A fitted model's guesses for known or invented materials (not calculations):

According to ML-r2SCAN, an isolated Ta impurity in Zr [P63/mmc] has an enthalpy of dissolution of the solute from its elemental form of 0.73 eV.
At the ML-r2SCAN level, amorphous La58Al26Si16 oxide (remark: a learned potential made the glass) shows a predicted band gap including tail states of 4.22 eV.